Approximate values: calculated results with some random noise added.

For Bi_As or Bi_P at the In₀.₅Al₀.₅As/InP(001) interface (1.43×10¹⁴ per cm²), the segregation energy (from the interior of InP) at the approximate DFT (r2SCAN) level of theory is about 0.05 eV.
For Be_Ga or Be_In at the In₀.₂₅Ga₀.₇₅As/GaAs(001) interface (1.56×10¹⁴ per cm²), the segregation energy (from the interior of GaAs) expected from approximate DFT (r2SCAN) is -0.1 eV.
With approximate DFT (r2SCAN), the segregation energy (from the interior of Si0.75Ge0.25) for N substituting for Ge or Si at the Si/Si₀.₇₅Ge₀.₂₅(001) interface (1.66×10¹⁴ per cm²) (remark: another sort of site lies lower; the alloy is an ordered stand-in; a nearly equal site gives another shift) is about -0.01 eV.
The segregation energy (from the interior of Si0.5Ge0.5) obtained with approximate DFT (r2SCAN) for As in place of Ge or Si at the interface of Si0.5Ge0.5 on Si(001) (0.84×10¹⁴ per cm²) (remark: the alloy is an ordered stand-in) is about -0.04 eV.
The entry for Si_Al or Si_In at the In₀.₅Al₀.₅As/InP(001) interface (0.72×10¹⁴ per cm²) records the approximate DFT (r2SCAN) segregation energy (from the interior of In0.5Al0.5As) as about -0.26 eV.
